Machine-learning estimates, not calculations

When a pair made of a sodium-for-hafnium substitution and vanadium in an interstitial position in monoclinic HfO$_2$ is calculated with estimated DFT-HSE06, the binding energy of the complex (E$_F$ at the CBM, > 0 is attractive) is -0.28 eV.